Estimates for ideal, clean interfaces

According to ML-predicted r2SCAN+rVV10, Cmcm HfSi2(001) on Pnma PbCl2(001) (remark: this method failed a lab check: work of separation) has a work of separation of 0.92 J/m2.
According to ML-predicted r2SCAN+rVV10, Ru(10-10) (P6₃/mmc) on top of Ca₂Si(001) (Pnma) (remark: this method failed a lab check: work of separation) has a work of separation of 3.02 J/m2.
According to ML-predicted r2SCAN+rVV10, ZrH₂(101) (I4/mmm) on top of PdHg(111) (P4/mmm) has a work of separation of 2.29 J/m2.
At the ML-predicted r2SCAN+rVV10 level, NbRu(111) (P4/mmm) on top of ScGe(010) (Cmcm) shows a work of separation of 3.5 J/m2.